an ML model of a dielectric-dependent hybrid + spin-orbit coupling gives the K0.5Na0.5TaO3/silver antimonate heterojunction, pseudomorphic on AgNbO3(001) (remark: this method failed a lab check) a valence band offset of K0.5Na0.5TaO3 with respect to AgSbO3 of -0.82 eV.

an ML model of a dielectric-dependent hybrid + spin-orbit coupling gives Ba0.5Pb0.5ZrO3/Sr0.5Pb0.5HfO3 on Ba0.5Pb0.5ZrO3(001) (remark: this method failed a lab check) a valence band offset of Ba0.5Pb0.5ZrO3 with respect to Sr0.5Pb0.5HfO3 of -0.20 eV.